Estimates, from a fitted model

# ML-estimated lattice constant a [Å]; ML-estimated rigidity modulus [GPa]; ML-estimated formation enthalpy [eV/at.]
Cs6MgO4 [P63mc] | 7.67 9 -1.5
tetragonal GdHf3Cu0.4Ge0.6 [I4mm, tetragonal] | 8.17 45 -0.40
Li0.084Na0.616Ba0.3Nb0.57Ti0.43O3 [Pm-3m] | 4.108 72 -3.0
cubic Ni0.61Co0.39Sb3 [Im-3, cubic] | 9.21 46 -0.15
cubic Al2Fe0.15Ni0.85O4 [Fd-3m, cubic] | 8.44 90 -2.9
tetragonal CaAuSi3 [I4mm, tetragonal] | 4.277 44 -0.36
Yb0.94Fe4Ge3.621Sb8.449 [Im-3] | 8.64 48 -0.18
tetragonal Ca3Bi2S4F4 [I4/mmm, tetragonal] | 3.850 30 -2.3